A fitted model's guesses for possibly hypothetical materials:

formula, functional, interface energy E_int [J m⁻²]
AlGaN2(000-1) contacted by ScSb, ML-DFT (r2SCAN), 0.38
Pt3Pb on β-Ga2O3(010), ML-DFT (r2SCAN), 1.42
β-Ga2O3(-201) contacted by MoIr3, ML-DFT (r2SCAN), 2.49
BP(001) contacted by Lu5Si3, ML-DFT (r2SCAN), 0.70